Surrogate-model predictions

Fd-3m LaPt2(111) on Pnma LaRhO3(110) by ML-predicted r²SCAN+rVV10 (remark: this method failed a lab check: work of separation) => work of separation 3.9 J m-2
hexagonal PbI$_2$(0001) [4H polytype] covered by cubic LuPd(100) by ML-predicted r²SCAN+rVV10 (remark: this method failed a lab check: work of separation) => work of separation 1.1 J m-2
hexagonal CdS(10$\bar{1}$0) covered by tetragonal Ga$_2$Te$_5$(100) by ML-predicted r²SCAN+rVV10 => work of separation 0.4 J m-2
R-3m Ge4As2Te7(0001) on Fm-3m Mg2Si(111) by ML-predicted r²SCAN+rVV10 => work of separation 0.5 J m-2
fcc Rh(111) covered by cubic V$_3$Sn(110) by ML-predicted r²SCAN+rVV10 => work of separation 6.2 J m-2
Al(001)/TiAl-ended Ti$_3$AlC(111) stack by ML-predicted r²SCAN+rVV10 (remark: this method has passed no lab check, and failed one on pairs that react) => work of separation 3.3 J m-2
Cmcm FeAl6(111) on Fd-3m LiGa(100) by ML-predicted r²SCAN+rVV10 => work of separation 1.6 J m-2
orthorhombic KAuO$_2$(011) covered by cubic Ca$_3$BiN(110) by ML-predicted r²SCAN+rVV10 => work of separation 0.9 J m-2
tetragonal Zr$_5$Te$_4$(110) covered by cubic TaN(100) by ML-predicted r²SCAN+rVV10 => work of separation 1.3 J m-2
F-43m NiMnSb(110) on P4/mmm MnPt(001) by ML-predicted r²SCAN+rVV10 => work of separation 3 J m-2
oP$_{10}$-CrB$_4$(100) covered by antifluorite Rh$_2$P(110) by ML-predicted r²SCAN+rVV10 => work of separation 3.7 J m-2
rhombohedral KLaO$_2$(10$\bar{1}$4) covered by wurtz-stannite Cu$_2$MgSiS$_4$(010) by ML-predicted r²SCAN+rVV10 => work of separation 0.4 J m-2
F-43m CuI(100) on Pm-3m BaSnO3(100) by ML-predicted r²SCAN+rVV10 => work of separation 0.8 J m-2
cubic ZrRh$_3$(110) covered by tetragonal Ta$_2$Se(001) by ML-predicted r²SCAN+rVV10 => work of separation 1.8 J m-2
I4/mcm Ta2Si(101) on Ibam V6Si5(010) by ML-predicted r²SCAN+rVV10 => work of separation 4.1 J m-2
rhombohedral Sb$_2$TeSe$_2$(0001) covered by cubic TiN(100) by ML-predicted r²SCAN+rVV10 (remark: this method failed a lab check: work of separation) => work of separation 0.6 J m-2